At the ML-r2SCAN+rVV10 with HSE06 band edges level, Cd(0001) on BeO(11−20) (wurtzite structure) shows an electron barrier of 4.5 eV.

At the ML-r2SCAN+U level, Mn8Ba8O21 (Pm) (remark: without LO-TO splitting) shows a highest zone-center phonon frequency of 696 cm-1.

At the ML-r2SCAN level, the neutral v_Te defect in BiBa4SbTe (I2_12_12_1) (Te-rich) shows a formation energy of 4.5 eV.

According to ML-r2SCAN+D3, amorphous Ga11Ge7Te82 (remark: a learned potential made the glass) has a formation energy of 0.0 eV/atom.

At the ML-r2SCAN level, TiZn2GaPd8N (P2/m) shows a plasma frequency of 3.0 eV.

According to ML-r2SCAN with HSE06's shift, Sr0.67Si0.33O1.33 glass (remark: a learned potential made the glass; this method failed a lab check) has an estimated Tauc gap of 5.1 eV.

At the ML-r2SCAN level, the amorphous SiO2/HfO2 interface with 10.9×10¹⁴ terbium atoms per cm² added as an oxide layer (remark: a learned potential made the glass; this method failed a lab check; the HfO2 is largely crystalline) shows a threshold shift of -0.41 V.

At the ML-r2SCAN+rVV10 level, IrF3(10-14)/CoSi2(110) (remark: this method failed a lab check) shows a work of separation of 3.1 J/m².

At the ML-HSE06 level, Tm on Ag's site in BeSiAg2Se4 (P4/mmm) (remark: further charges may be stable; 4f levels left out) shows a transition level above valence band (+1/0) of 1.1 eV.

According to ML-r2SCAN, Ag2BaGe2S6 (P-1) has a mean electron effective mass of 0.4 m_e.

According to ML-r2SCAN, CaCrO4·H2O(210) (Pbca) (from the bulk band edges) has an ionization energy of 7.6 eV.

At the ML-r2SCAN level, the neutral v_Ti defect in Ti5Si4 (Pnma) (Ti-rich) shows a formation energy of 3.0 eV.